A fitted model's guesses for materials that may not exist (not calculations).

We ran ML-r2SCAN+rVV10 on Pnma PdSi(011) on Fm-3m NiSi2(111) and found that its shortest distance across is 2.31 Å.
When defect chalcopyrite ZnAl2Te4(100) deposited on cubic CrN(100) is calculated with ML-r2SCAN+rVV10, the shortest distance across is 2.98 Å.
When cubic HfO2(111) deposited on orthorhombic NiSi(011) is calculated with ML-r2SCAN+rVV10, the shortest distance across is 1.70 Å.
When B2 VTc(111) deposited on wurtz-stannite Cu2HgSiS4(010) is calculated with ML-r2SCAN+rVV10, the shortest distance across is 2.26 Å.
We ran ML-r2SCAN+rVV10 on Fm-3m Cu(100) on Pnma Ca3SiO(100) and found that its shortest distance across is 2.48 Å.
We ran ML-r2SCAN+rVV10 on P2/c GdTaO4(001) on I-4 Cu2ZnSnS4(100) and found that its shortest distance across is 1.95 Å.
When trigonal Se(10-10) deposited on tetragonal Si3Ge(112) [diamond structure (110)] is calculated with ML-r2SCAN+rVV10, the shortest distance across is 2.27 Å.
When tetragonal MgF2(101) deposited on rhombohedral CaMgC2O6(21-34) is calculated with ML-r2SCAN+rVV10, the shortest distance across is 2.04 Å.
When bcc Cr(110) deposited on α-W(110), fit 3 is calculated with ML-r2SCAN+rVV10, the shortest distance across is 2.59 Å.
We ran ML-r2SCAN+rVV10 on monoclinic V2O5(001) deposited on tetragonal PtS(101) and found that its shortest distance across is 2.02 Å.
When tetragonal YSi2(001) deposited on monazite-type LaVO4(001) is calculated with ML-r2SCAN+rVV10, the shortest distance across is 1.78 Å.
When cubic TiPtSn(110) deposited on tetragonal SrWO4(001) is calculated with ML-r2SCAN+rVV10, the shortest distance across is 1.95 Å.
We ran ML-r2SCAN+rVV10 on R-3m RbSmSe2(10-14) on I-42d ZnGeP2(100) and found that its shortest distance across is 2.44 Å.
We ran ML-r2SCAN+rVV10 on Ruddlesden-Popper Ca3Ti2O7(100) deposited on hexagonal WC(11-20), fit 3 and found that its shortest distance across is 1.95 Å.
When cubic CaO(100) deposited on cubic TaN(100) is calculated with ML-r2SCAN+rVV10, the shortest distance across is 2.16 Å.
We ran ML-r2SCAN+rVV10 on vacancy-ordered double perovskite Cs2ZrCl6(100) deposited on cubic HfN(100) and found that its shortest distance across is 2.81 Å.
We ran ML-r2SCAN+rVV10 on orthorhombic FeSe2(010) deposited on tetragonal SrO2(001) and found that its shortest distance across is 2.75 Å.
When cubic SiGe(110) deposited on cubic CrN(100) is calculated with ML-r2SCAN+rVV10, the shortest distance across is 1.95 Å.
We ran ML-r2SCAN+rVV10 on orthorhombic Y3TaO7(010) deposited on rhombohedral KNdTe2(10-14) and found that its shortest distance across is 2.23 Å.
We ran ML-r2SCAN+rVV10 on cubic Ca(100) deposited on tetragonal PtS(110) and found that its shortest distance across is 2.61 Å.
When rhombohedral RbLaS2(10-14) deposited on tetragonal HfO2(001) is calculated with ML-r2SCAN+rVV10, the shortest distance across is 2.43 Å.
When cubic YZn(100) deposited on tetragonal MoO2(100), fit 2 is calculated with ML-r2SCAN+rVV10, the shortest distance across is 2.18 Å.
When C15 MgCu2(111) deposited on monoclinic NbAs2(10-1), fit 4 is calculated with ML-r2SCAN+rVV10, the shortest distance across is 2.32 Å.
When skutterudite IrAs3(110) deposited on tetragonal InGaP2(112) [zincblende (110)] is calculated with ML-r2SCAN+rVV10, the shortest distance across is 2.27 Å.
When fcc Co(110) deposited on cubic MgS(100) is calculated with ML-r2SCAN+rVV10, the shortest distance across is 2.39 Å.
We ran ML-r2SCAN+rVV10 on γ′-Cu3Al(001) deposited on cubic BaSnO3(100) and found that its shortest distance across is 1.86 Å.
We ran ML-r2SCAN+rVV10 on P63/mmc TaS2(0001) on P21/c HfO2(11-1) and found that its shortest distance across is 2.77 Å.
We ran ML-r2SCAN+rVV10 on Pnma YScO3(001) on I4/mcm CuAl2(101) and found that its shortest distance across is 1.80 Å.
We ran ML-r2SCAN+rVV10 on tetragonal Sn(110) deposited on TiSi2(111) (Fddd) and found that its shortest distance across is 2.62 Å.
When brownmillerite-type Ca2Al2O5(010) deposited on tetragonal Cu2HgSiTe4(110) is calculated with ML-r2SCAN+rVV10, the shortest distance across is 1.81 Å.
We ran ML-r2SCAN+rVV10 on P4/nmm PrOI(001) on Fd-3m ZnGa2O4(110) and found that its shortest distance across is 3.12 Å.
We ran ML-r2SCAN+rVV10 on cubic LiCl(100) deposited on rhombohedral RbYS2(11-20) and found that its shortest distance across is 2.41 Å.